Surrogate-model predictions

| Compound | Method | Remark | Ideal work of separation [J m-2] |
|---|---|---|---|
| interface between cerium (111) and ZrO2-ended barium zirconate (001) (cubic perovskite type) | ML-predicted r2SCAN+rVV10 | this method failed a lab check: a work of adhesion's change between two substrates | 1.6 |